Crystal & Symmetry & Case & Method & Remark & Formation energy for E$_{F}$ in the middle of the band gap [eV] \\
\hline
Mg$_{2}$ZnP$_{2}$ & #156 & substitutional aluminum on the zinc site ($\mathrm{Al_{Zn}}$), at the allowed chemical potentials that minimize its formation energy & ML-r2SCAN with HSE06 band edges & further charges may be stable & 0.31 \\